About these data: all values are estimated by a machine-learned model of the named method and are neither calculated nor measured. Some random noise has been added.

Method: ML-estimated DFT-r2SCAN; property: interface segregation energy (referenced to the dopant inside the semiconductor, negative if the best interface site attracts it); structure: the N interstitial where Sn meets Si (110) (remark: an idealized interface); value: about -0.9 eV.
Estimated interfacial dopant segregation energy for S at a site normally held by Si at the CaGe/Si (001) interface (remark: an idealized interface) (ML-estimated DFT-r2SCAN): -2.8 eV.
With exchange and correlation described by ML-estimated DFT-HSE06, the Eb (energy cost of separating the pair) for neutral defects for a Fe–vacancy defect pair (FeCu–VO) in cuprite (Cu2O) is about 0.6 eV.
The ML-estimated r²SCAN+rVV10 data give the work of separation for a layer of Pb (111) on a substrate of rock salt-type MgO (110) with 2.7 atoms/nm² of Cl sandwiched between them (remark: this method failed a lab check: a work of adhesion's change between two substrates) as 1.1 J/m2.
Turning to interstitial Li where Pt7Cu meets Si (110) (remark: an idealized interface), the ML-estimated DFT-r2SCAN minimum segregation energy (interface minus semiconductor interior, at the most favourable site) amounts to -0.93 eV.
